Within ML-r2SCAN+U and HSE06, NiSb2O6 in P-31m, #162 is found to have a static permittivity of 9.8. NpUTa3B4O19 in P21/m, #11 was studied in ML-r2SCAN and HSE06, where its static permittivity equals 15.0. Within ML-r2SCAN+rVV10, SrSc2Te4 in Cmcm, #63 is found to have a static permittivity of 23.6. Within ML-HSE06, PbAc6Se4(PSe4)4 in P-1, #2 is found to have a static permittivity of 15.1. Sr5Bi2Te2Se6 in P-3m1 was studied in ML-r2SCAN and r2SCAN+rVV10, where its static permittivity equals 22.6. NaCd2AlTe4 in I-42m was studied in ML-r2SCAN and r2SCAN+rVV10, where its static permittivity equals 9.2. Rb2KMnF6 in I4/m, #87 was studied in ML-r2SCAN+U and HSE06, where its static permittivity equals 7.0. Within ML-r2SCAN and r2SCAN+rVV10, K4Sc2Ti3Sb6Se17 in P-1, #2 is found to have a static permittivity of 27.6. LiBi(SeO4)2 in I-4, #82 was studied in ML-r²SCAN, where its static permittivity equals 29.8. Cd3Ga2As2SeSO in P-1, #2 was studied in ML-r2SCAN and r2SCAN+rVV10, where its static permittivity equals 12.3. Within ML-r²SCAN, Mg9S8Cl14 in F-43m is found to have a static permittivity of 6.07. BaB5Se7F3 in Cmc21, #36 was studied in ML-r²SCAN, where its static permittivity equals 6.55. C13H14N4O5 in P-1 was studied in ML-r2SCAN+rVV10, where its static permittivity equals 4.46. Within ML-r2SCAN+U and HSE06, MoFeF6 in R-3, #148 is found to have a static permittivity of 6.8. C22H22O4 in P-1, #2 was studied in ML-r²SCAN, where its static permittivity equals 3.91. Within ML-PBE0, ErBiO3 in P-1, #2 is found to have a static permittivity of 21.5. BaSc3CuSiO8 in Cc, #9 was studied in ML-r²SCAN, where its static permittivity equals 17.0. Within ML-r2SCANh, K2CaThSe4 in C222 is found to have a static permittivity of 10.7. Within ML-r²SCAN, GdBO2Te in Cmc21, #36 is found to have a static permittivity of 11.1. Si5As6O25 in P1, #1 was studied in ML-r²SCAN, where its static permittivity equals 6.39. RbMgBr3 in Pnma, #62 was studied in ML-r2SCAN and r2SCAN+rVV10, where its static permittivity equals 7.1. Within ML-r²SCAN, KClO4 in Pnma is found to have a static permittivity of 5.60. Ca2CdO3 in C2/c, #15 was studied in ML-r2SCAN and PBEsol+U, where its static permittivity equals 15.9. LaSrZnO4(O2) in P21 was studied in ML-r2SCAN+U and HSE06, where its static permittivity equals 12.0.